tetragonal Ti$_5$Si$_4$(100)/orthorhombic Sc$_2$Te$_3$(001) junction by ML-r2SCAN+rVV10 → interfacial dipole -0.88 eV
cubic ScPt$_3$(100)/tetragonal SnO$_2$(100) junction by ML-r2SCAN+rVV10 → interfacial dipole -1.73 eV
trigonal TiTe$_2$(0001)/kesterite-type Cu$_2$ZnSnS$_4$(100) junction by ML-r2SCAN+rVV10 → interfacial dipole -0.17 eV
P4/mbm KAlF4(001) on P63/mmc WSe2(0001) by ML-r2SCAN+rVV10 → interfacial dipole -0.28 eV
cubic TiN(100)/HfO$_2$(011) (Pbca) junction by ML-r2SCAN+rVV10 → interfacial dipole -0.31 eV
chalcopyrite CaGeN$_2$(110)/cubic Si(100) junction by ML-r2SCAN+rVV10 → interfacial dipole -1.78 eV
orthorhombic CaTiO$_3$(001)/orthorhombic InOF(100) junction by ML-r2SCAN+rVV10 → interfacial dipole -1.23 eV
KMgF3(100) deposited on PrCuS2(001) by ML-r2SCAN+rVV10 → interfacial dipole -0.81 eV
F-43m GaP(110) on F-43m CuCl(110), fit 2 by ML-r2SCAN+rVV10 → interfacial dipole 0.06 eV
R-3 BaSnF6(10-10) on I-42d CdSiAs2(101) by ML-r2SCAN+rVV10 → interfacial dipole -0.01 eV
I-42m Cu2ZnSiTe4(001) on C2/m GaTe(20-1) by ML-r2SCAN+rVV10 → interfacial dipole 0.51 eV
P21/c SrNb2O6(010) on Fd-3m Si(111) by ML-r2SCAN+rVV10 → interfacial dipole -1.08 eV
orthorhombic Ca$_2$Ga$_2$O$_5$(010)/rhombohedral Th$_3$N$_4$(0001) junction by ML-r2SCAN+rVV10 → interfacial dipole 0.45 eV
Fm-3m AgCl(100) on Fm-3m BeSe(100) by ML-r2SCAN+rVV10 → interfacial dipole -0.16 eV
β-Ta$_2$N(10$\bar{1}$0)/tetragonal AgGaS$_2$(101) junction by ML-r2SCAN+rVV10 → interfacial dipole -0.66 eV
cubic FeCo(110)/tetragonal FeGa$_3$(001) junction by ML-r2SCAN+rVV10 → interfacial dipole 0.84 eV
hexagonal WC(10$\bar{1}$0)/rhombohedral Th$_3$N$_4$(0001) junction by ML-r2SCAN+rVV10 → interfacial dipole 1.82 eV
cubic TiW(110) [bcc (110)]/trigonal CaMg$_2$N$_2$(0001) junction by ML-r2SCAN+rVV10 → interfacial dipole 2.65 eV
orthorhombic BaI$_2$(101)/hexagonal ZnO(0001)A junction by ML-r2SCAN+rVV10 → interfacial dipole 0.45 eV
rhombohedral YOF(0001)/tetragonal Ga$_2$Te$_5$(101) junction by ML-r2SCAN+rVV10 → interfacial dipole -0.55 eV
tetragonal Mo$_5$Ge$_3$(101)/monoclinic Y$_2$Si$_2$O$_7$(110) junction by ML-r2SCAN+rVV10 → interfacial dipole 1.05 eV
Cmcm KCuO2(110) on I-42d CuInTe2(001) by ML-r2SCAN+rVV10 → interfacial dipole -1.80 eV
cubic NiAl(110)/cubic HfPdSn(100) junction by ML-r2SCAN+rVV10 → interfacial dipole 0.76 eV
hexagonal WN(10$\bar{1}$2)/A-Nd$_2$O$_3$(0001) junction by ML-r2SCAN+rVV10 → interfacial dipole 1.41 eV
L12 ScRh$_3$(111)/trigonal BaMg$_2$Sb$_2$(10$\bar{1}$1) junction by ML-r2SCAN+rVV10 → interfacial dipole 1.43 eV
C2/m AlNbO4(001) on R-3m GeSb2Te4(0001) by ML-r2SCAN+rVV10 → interfacial dipole 0.09 eV
tetragonal V$_3$B$_2$(110)/bixbyite Gd$_2$O$_3$(110) junction by ML-r2SCAN+rVV10 → interfacial dipole 3.25 eV
F-43m YNiSb(110) on P63/mmc MoS2(0001) by ML-r2SCAN+rVV10 → interfacial dipole -1.06 eV
cubic ZnGa$_2$O$_4$(111)/cubic ZnAl$_2$O$_4$(111) junction, lattice match 2 by ML-r2SCAN+rVV10 → interfacial dipole 0.67 eV
NaCl-type TmN(100)/orthorhombic CaSc$_2$O$_4$(001) junction by ML-r2SCAN+rVV10 → interfacial dipole -0.22 eV
cubic YZn(110)/monoclinic TaON(11$\bar{1}$) junction by ML-r2SCAN+rVV10 → interfacial dipole -0.84 eV
tetragonal Mo$_3$B$_2$(110)/trigonal BaMg$_2$P$_2$(0001) junction by ML-r2SCAN+rVV10 → interfacial dipole 2.08 eV